| crystal | symmetry | system | method | remark | result |
|---|---|---|---|---|---|
| CsKHgSb<sub>4</sub>O<sub>8</sub> | No. 11 | - | ML-r2SCAN+rVV10 | - | estimated bandgap energy 2.47 eV |
| MgHf3B8 | P6/mmm | (10-11) surface | ML-r²SCAN | - | surface energy 2.99 J/m2 |
| RuPS | No. 4 | - | ML-r2SCAN+rVV10 | - | bulk modulus B 182 GPa |
| glassy Si<sub>0.37</sub>As<sub>0.22</sub>Te<sub>0.27</sub>Se<sub>0.14</sub> | - | - | ML-r²SCAN | a learned potential made the glass | ε(0) 10.8 |
| ScZnMg2 | P4/mmm | (212) surface | ML-r²SCAN | - | surface energy 1.22 J/m2 |
| Hf<sub>2</sub>P<sub>3</sub>(130) slab | No. 64 | - | ML-r²SCAN | - | surface energy 1.10 J/m2 |
| LiSr3TaO6 | R-3c | - | ML-r²SCAN | - | ε<sub>inf</sub> 3.67 |
| Al0.4375Ga0.5625As/Al0.0625Ga0.9375As0.25P0.75 on GaP(110) | - | - | ML-HSE06 + SOC | this method failed a lab check | barrier height for holes going from the first layer to the second layer 0.35 eV |
| glassy Sr<sub>0.48</sub>Zn<sub>0.41</sub>Ta<sub>0.11</sub>O<sub>1.165</sub> | - | - | ML-r2SCAN with HSE06's shift | a learned potential made the glass; this method failed a lab check | estimated Tauc-plot optical bandgap 3.70 eV |
| β-AlIn<sub>x</sub>Ga<sub>1−x</sub>O<sub>3</sub> (x = 0.5)/β-AlIn<sub>x</sub>Ga<sub>1−x</sub>O<sub>3</sub> (x = 0.25) heterojunction grown on β-Al<sub>1.5</sub>In<sub>0.5</sub>O<sub>3</sub>(010) | - | - | an ML model of a dielectric-dependent hybrid + SOC | this method failed a lab check | barrier height for electrons going from the first layer to the second layer 0.61 eV |
| zirconium(II) oxide (ZrO) | No. 225 | (100) surface plane | ML-BEEF-vdW, on RPBE's structures | - | O adsorption energy (BEEF-vdW) -2.07 eV |
| TlScW<sub>2</sub>O<sub>8</sub>(110) slab | No. 15 | from the bulk band edges | ML-r²SCAN | - | VBM depth below vacuum 7.50 eV |
| C<sub>14</sub>H<sub>16</sub>MnN<sub>2</sub>O<sub>6</sub> | No. 14 | - | ML-r2SCAN+rVV10 | - | estimated bandgap energy 1.70 eV |
| Ca<sub>4</sub>TiO<sub>6</sub> | No. 167 | O vacancy migration, ion charge: -2, path: the easiest | ML-HSE06 on a learned potential's paths | - | migration barrier E<sub>m</sub> 0.57 eV |
| K<sub>2</sub>FeMnF<sub>6</sub> | No. 123 | - | ML-r2SCAN+U | - | m<sub>h</sub> 17.0 m_0 |
| NiIr<sub>2</sub>InB | No. 123 | - | ML-r2SCAN, quasi-harmonic to first order | - | average linear CTE at room temperature (r2SCAN) 8.8 ppm/K |
| tetragonal CuAlSe<sub>2</sub> (103) with a hexagonal Ru (0001) overlayer | - | - | ML-r2SCAN+rVV10 with HSE06 band edges | this method failed a lab check | E<sub>c</sub> − E<sub>F</sub> at the interface 1.24 eV |
| Zr<sub>3</sub>Sn<sub>2</sub>Ga<sub>3</sub> | No. 193 | Sn_Zr + Zr_Sn antisite pair, charge: 0 | ML-r²SCAN | - | swap energy ΔE<sub>swap</sub> for two nearby atoms 2.00 eV |
| Bi<sub>24</sub>RuSb<sub>7</sub>S<sub>48</sub> | No. 1 | neutral vacant S site, in the sulfur-rich limit | ML-r2SCAN+rVV10 | - | defect formation energy 1.09 eV |
| amorphous Co67Fe25B8 | - | - | ML-r²SCAN | a learned potential made the glass | formation energy per atom 0.07 eV per atom |
| amorphous Hf52Ba27Al21 oxide | - | - | ML-r²SCAN | a learned potential made the glass | ε(0) 14.6 |
| BaCa<sub>3</sub>In<sub>3</sub>Au<sub>5</sub>(112) slab | No. 62 | - | ML-r²SCAN | - | surface energy 0.75 J/m2 |
| TiPdZn | No. 194 | - | ML-r²SCAN | - | plasma frequency 3.59 eV |
| Fe<sub>2</sub>Ge<sub>2</sub>O<sub>7</sub> | No. 12 | - | ML-r2SCAN+U | - | estimated bandgap energy 2.84 eV |
| Y6Rh2Ag | Immm | - | ML-r²SCAN | - | plasma frequency 1.61 eV |
| P<sub>24</sub>H<sub>19</sub>NO<sub>5</sub>S | No. 1 | - | ML-r2SCAN+rVV10 | - | m<sub>h</sub> 6.7 m_0 |
| Mn<sub>4</sub>Al<sub>2</sub>As<sub>2</sub>Se<sub>5</sub>S<sub>5</sub> | No. 129 | - | ML-r2SCAN+rVV10 | without LO-TO splitting | ω<sub>max</sub>(Γ) 445 cm⁻¹ |
| GeSiS4 | I-4 | S on Ge's site | ML-r2SCAN+rVV10 with HSE06 band edges | further charges may be stable | E(0/1-) - E<sub>VBM</sub> 2.29 eV |
| monoclinic MgV<sub>2</sub>O<sub>6</sub> (10-1) with a cubic TiN (100) overlayer | - | - | ML-r2SCAN+rVV10 with HSE06 band edges | this method failed a lab check | E<sub>c</sub> − E<sub>F</sub> at the interface 0.47 eV |
| Sr<sub>2</sub>PtHfO<sub>6</sub> | No. 14 | - | ML-r²SCAN | - | average electron effective mass 0.56 m_0 |
| SnTa<sub>7</sub>O<sub>19</sub> | No. 3 | - | ML-HSE | - | estimated bandgap energy 1.72 eV |
| C<sub>10</sub>H<sub>8</sub>CuN<sub>2</sub>O<sub>6</sub>PV(001) slab | No. 2 | from the bulk band edges | ML-HSE | - | VBM depth below vacuum 6.91 eV |